Values estimated by a neural network for possibly hypothetical materials (not first-principles results).

Tl<sub>2</sub>ZrO<sub>3</sub> (Cmcm, orthorhombic) | ML-r²SCAN | cohesive energy with SOC 4.96 eV per atom
SnTaF<sub>7</sub> (P2<sub>1</sub>, monoclinic) | ML-r2SCAN and r2SCAN+rVV10 | below-gap reflectance 0.0645
SrCoO<sub>2</sub> (P3<sub>1</sub>21, trigonal), 300 K | ML-r2SCAN+U | cutoff frequency for 90% of the phonon heat transport 148 cm⁻¹
Sc<sub>2</sub>Pd<sub>9</sub>Ni (P4/mmm, tetragonal) | ML-r²SCAN | absorption cross section per particle volume (C<sub>abs</sub>/V) for a small sphere immersed in water, 700 to 1350 nm 5.32 μm²/μm³
BaSr<sub>6</sub>O(PO<sub>4</sub>)<sub>4</sub> (R-3m, rhombohedral) | ML-HSE | below-gap reflectance 0.0629
YRh<sub>3</sub>Si (I4mm, tetragonal) | ML-r²SCAN | λ<sub>dip</sub> (reflectance) 598 nm
NiPd<sub>3</sub>Sb<sub>12</sub> (R-3, rhombohedral) | ML-r2SCAN+rVV10 | smallest principal value of unscreened ħω_p 3.45 eV
La2Zn2SiNi2Sb3 (I4/mmm) | ML-r²SCAN | elastic stiffness constant C<sub>66</sub> 41.0 GPa